Surrogate-model predictions

formula & theory & remark & work of separation [J m⁻²] \\
\hline
Zr$_{2}$Si(001) [I4/mcm]/VB$_{2}$(10-12) [P6/mmm] & ML-predicted r2SCAN+rVV10 & - & 4.45 \\
ZnS(110) [F-43m]/CuPN$_{2}$(101) [I-42d] & ML-predicted r2SCAN+rVV10 & - & 0.85 \\
Sb$_{2}$Se$_{3}$(101) [Pnma]/RbNdSe$_{2}$(10-11) [R-3m] & ML-predicted r2SCAN+rVV10 & - & 0.45 \\
ZrB$_{2}$(0001) [P6/mmm]/SrMoO$_{4}$(001) [I4$_{1}$/a] & ML-predicted r2SCAN+rVV10 & this method failed a lab check: work of separation & 2.16 \\
ErMg(100) [Pm-3m]/NdGa$_{2}$(0001) [P6/mmm] & ML-predicted r2SCAN+rVV10 & - & 2.73 \\
AuZn(111) [Pm-3m]/Cd(0001) [P6$_{3}$/mmc] & ML-predicted r2SCAN+rVV10 & - & 1.58 \\
KMgF$_{3}$(110) [Pm-3m]/SrTiO$_{3}$(100) [Pm-3m] & ML-predicted r2SCAN+rVV10 & - & 0.96 \\
Ta$_{2}$C(0001) [P-3m1]/TiGa$_{3}$(001) [I4/mmm] & ML-predicted r2SCAN+rVV10 & - & 4.62 \\